Surrogate-model predictions

R-3m Bi2Te2Se(0001) on R-3m Bi4Te3(10-14) / estimated r2SCAN+rVV10 / W_sep: 0.3 J/m^2
Co₂FeAl (111) (Fm3̄m) on top of K₂SnCl₆ (111) (Fm3̄m) / estimated r2SCAN+rVV10 (remark: this method failed a lab check: work of separation) / W_sep: 1.27 J/m^2
YScO₃ (100) (Pnma) on top of PdS (101) (P4₂/m) / estimated r2SCAN+rVV10 / W_sep: 1.18 J/m^2
Ta (100) (Im3̄m) on top of YB₄ (001) (P4/mbm) / estimated r2SCAN+rVV10 / W_sep: 6.33 J/m^2
TbAs (100) (Fm3̄m) on top of TiAl (101) (P4/mmm) / estimated r2SCAN+rVV10 / W_sep: 1.92 J/m^2
Zr₅Al₃C (101̄0) (P6₃/mcm) on top of NbO (100) (Pm3̄m) / estimated r2SCAN+rVV10 / W_sep: 3.26 J/m^2
ZrS (001) (P4/nmm) on top of Rb₂PtS₂ (001) (Immm) / estimated r2SCAN+rVV10 (remark: this method failed a lab check: work of separation) / W_sep: 0.3 J/m^2
Ti₂O (0001) (P3̄m1) on top of Nb₅N₆ (0001) (P6₃/mcm) / estimated r2SCAN+rVV10 / W_sep: 2.74 J/m^2
C2/m CuAl(10-1) on Cmc21 MoP2(010) / estimated r2SCAN+rVV10 / W_sep: 1.76 J/m^2
TaRu (101) (P4/mmm) on top of InSb (110) (F4̄3m) / estimated r2SCAN+rVV10 (remark: this method failed a lab check: work of separation) / W_sep: 1.92 J/m^2
Pnma Pt2Ge3(100) on Pm-3m LaPb3(111) / estimated r2SCAN+rVV10 / W_sep: 2.19 J/m^2
FeS₂ (100) (Pa3̄) on top of BaZrO₃ (100) (Pm3̄m) / estimated r2SCAN+rVV10 / W_sep: 0.62 J/m^2
Sb (0001) coating on MnP-type PdSi (111) / estimated r2SCAN+rVV10 (remark: this method has passed no lab check, and failed one on pairs that react) / W_sep: 0.99 J/m^2
Ca₂Sn (100) (Pnma) on top of Nd₂O₂Se (0001) (P3̄m1) / estimated r2SCAN+rVV10 / W_sep: 0.86 J/m^2
Fm-3m TiN(100) on I4/m Ti4O5(001) / estimated r2SCAN+rVV10 / W_sep: 1.59 J/m^2
AlSb (110) (F4̄3m) on top of Cu₂GeS₃ (010) (Cc) / estimated r2SCAN+rVV10 / W_sep: 0.89 J/m^2
Nb (100) (Im3̄m) on top of In (110) (I4/mmm) / estimated r2SCAN+rVV10 / W_sep: 3.09 J/m^2
Gd₂BiO₂ (101) (I4/mmm) on top of TlAgTe (100) (Pnma) / estimated r2SCAN+rVV10 (remark: this method failed a lab check: work of separation) / W_sep: 0.68 J/m^2
Nb₃Sn (100) (Pm3̄n) on top of AgInO₂ (011̄2) (R3̄m) / estimated r2SCAN+rVV10 (remark: this method failed a lab check: work of separation) / W_sep: 2.93 J/m^2
NdMg₂ (111) (Fd3̄m) on top of TiB (101) (Pnma) / estimated r2SCAN+rVV10 / W_sep: 3.09 J/m^2
Na (110) (Im3̄m) on top of HoAuSn (110) (F4̄3m) / estimated r2SCAN+rVV10 (remark: this method failed a lab check: work of separation) / W_sep: 1.2 J/m^2
Pd₁₆S₇ (110) (I4̄3m) on top of Mo₂N (101) (I4₁/amd) / estimated r2SCAN+rVV10 / W_sep: 4.53 J/m^2
Zn (0001) coating on Y-terminated aluminium diboride-type YB₂ (112̄1) / estimated r2SCAN+rVV10 (remark: this method has passed no lab check, and failed one on pairs that react) / W_sep: 1.78 J/m^2
I-42d CuInS2(110) on P4/nmm NdOCl(001) / estimated r2SCAN+rVV10 / W_sep: 0.29 J/m^2